Neural-network predictions (not calculations):

Calculations on the Sr_Au + Au_Sr antisite pair in Au3 Sr2 [R-3m] (charge: 0) with ML-r2SCAN yield a formation energy of a pair of neighbouring anti-site defects of 2.30 eV.
With ML-r2SCAN with HSE06's shift, we obtain for amorphous Si30Hf10Se60 (remark: a learned potential made the glass; this method failed a lab check) an estimated band gap energy by the Tauc method of 2.21 eV.